Rough figures, taken from calculations and perturbed at random

We ran approximate HSE06 on the nearest-neighbour configuration of substitutional Mg on the Zr site and Sc substituting for Zr in monoclinic ZrO2 (remark: the host may rearrange around Mg_Zr–Sc_Zr(0)) and found that its charge-neutral pair binding energy is 1.46 eV. When lutetium substituting for hafnium next to titanium substituting for hafnium in monoclinic HfO2 [P21/c] is calculated with approximate HSE06, the pair binding energy at total charge -3 is -0.45 eV. We ran approximate HSE06 on La on Al's site next to a vacancy of Al in α-Al2O3 (remark: La_Al–v_Al(+2) can rearrange into a lower defect; the host may rearrange around La_Al–v_Al(+2); La_Al–v_Al can rearrange into a lower defect; the host may rearrange around v_Al(+1); v_Al can rearrange into a lower defect) and found that its association energy for La_Al(+1) + v_Al(+1) → La_Al–v_Al(+2) is 1.46 eV. When the Al_Zr-Si_Hf complex in Hf0.5Zr0.5O2 in hafnia's polar orthorhombic form, with Hf and Zr in alternate (001) planes is calculated with approximate HSE06 (remark: the host may rearrange around Al_Zr–Si_Hf(+1)), the charge-conserving binding energy for Al_Zr(0) + Si_Hf(+1) → Al_Zr–Si_Hf(+1) is 0.52 eV. We ran approximate HSE06 on Be replacing a Ga atom paired with Zn on the Ga site in beta-Ga2O3 and found that its binding energy for Be_Ga(-1) + Zn_Ga(-1) → Be_Ga–Zn_Ga(-2) is -0.23 eV. We ran approximate HSE06 on the 1NN complex of the B-on-C substitution with a single B atom replacing Si in 3C-SiC and found that its binding energy (positive if they attract) (Fermi level at the conduction band's bottom) is -0.42 eV. When P on Ge's site next to a vacancy of O in α-quartz GeO2 [P3121] is calculated with approximate HSE06 (remark: P_Ge–v_O(0) is lower with its parts further apart), the binding energy (positive if they attract) (between neutral defects) is -0.47 eV. We ran approximate HSE06 on a complex of a single O interstitial and a single Ti atom replacing In at nearest-neighbour separation in bixbyite In2O3 and found that its binding energy (positive if they attract) (Ti_In(+1) + O_i(+1) → Ti_In–O_i(+2)) is 0.12 eV. When substitutional beryllium on the aluminum sublattice next to calcium substituting for aluminum in wurtzite AlN is calculated with approximate HSE06 (remark: the host may rearrange around Be_Al–Ca_Al(+1)), the binding energy (positive if they attract) (Be_Al(0) + Ca_Al(+1) → Be_Al–Ca_Al(+1)) is 0.73 eV. When a complex of As at a Si site and Ga on the Si site in alpha-quartz SiO2 [P3221] is calculated with approximate HSE06, the binding energy in the neutral charge state is 4.3 eV. We ran approximate HSE06 on the nearest-neighbour configuration of the Te_Si substitutional defect and the In_Si substitutional defect in diamond cubic Si and found that its binding energy of the neutral pair is 2.07 eV.